Machine-learning estimates, not calculations

## Co<sub>3</sub>O<sub>4</sub> (110) (Fd-3m)/YPtSb (110) (F-43m)
surrogate r2SCAN+rVV10 results
work of separation (WoS): 2.6 J/m²

## Hf<sub>3</sub>Al<sub>3</sub>C<sub>5</sub> (0001) (P6<sub>3</sub>/mmc)/OsP<sub>2</sub> (010) (Pnnm)
surrogate r2SCAN+rVV10 results
remark: this method failed a lab check: work of separation
work of separation (WoS): 2.8 J/m²

## P63/mmc PtSn(10-11) on Fm-3m SrS(100)
surrogate r2SCAN+rVV10 results
remark: this method failed a lab check: work of separation
work of separation (WoS): 1.1 J/m²

## RuO<sub>2</sub> (110) (P4<sub>2</sub>/mnm)/TbTe (100) (Fm-3m)
surrogate r2SCAN+rVV10 results
work of separation (WoS): 2.9 J/m²

## TiS<sub>2</sub> (0001) (P-3m1)/Na<sub>2</sub>S (111) (Fm-3m)
surrogate r2SCAN+rVV10 results
work of separation (WoS): 0.4 J/m²

## Pnma SrZnO2(001) on R-3c InF3(01-12)
surrogate r2SCAN+rVV10 results
work of separation (WoS): 2 J/m²

## P6/mmm BaAg5(0001) on Pm-3n V3Sn(100)
surrogate r2SCAN+rVV10 results
work of separation (WoS): 2.2 J/m²

## TbHg (100) (Pm-3m)/FeAl<sub>6</sub> (111) (Cmcm)
surrogate r2SCAN+rVV10 results
work of separation (WoS): 2.7 J/m²

## P63/m Nb3S4(10-10) on R-3m BaSiF6(10-10)
surrogate r2SCAN+rVV10 results
remark: this method failed a lab check: work of separation
work of separation (WoS): 0.6 J/m²

## CuAlTe<sub>2</sub> (110) (I-42d)/RbN<sub>3</sub> (112) (I4/mcm)
surrogate r2SCAN+rVV10 results
work of separation (WoS): 0.3 J/m²

## RuO<sub>2</sub> (100) (P4<sub>2</sub>/mnm)/ZrO<sub>2</sub> (110) (Fm-3m)
surrogate r2SCAN+rVV10 results
remark: this method failed a lab check: work of separation
work of separation (WoS): 1.5 J/m²

## FeRh(100) [Pm-3m]/Tl2PtCl6(100) [Fm-3m] junction
surrogate r2SCAN+rVV10 results
remark: this method failed a lab check: work of separation
work of separation (WoS): 2.1 J/m²

## HoTe (100) (Fm-3m)/Ca<sub>2</sub>PI (10-14) (R-3m)
surrogate r2SCAN+rVV10 results
remark: this method failed a lab check: work of separation
work of separation (WoS): 0.9 J/m²

## YGe<sub>3</sub> (010) (Cmcm)/BaZnOS (010) (Cmcm)
surrogate r2SCAN+rVV10 results
remark: this method failed a lab check: work of separation
work of separation (WoS): 0.9 J/m²

## LaTe (100) (Fm-3m)/Nb (100) (Im-3m)
surrogate r2SCAN+rVV10 results
work of separation (WoS): 2.1 J/m²

## InS (100) (Pnnm)/LaCuO<sub>2</sub> (01-12) (R-3m)
surrogate r2SCAN+rVV10 results
work of separation (WoS): 0.5 J/m²